Formula	Space group	Method	Average electron effective mass [mₑ]
SrGeO2	C2/c, No. 15	ML-r2SCAN+rVV10	0.69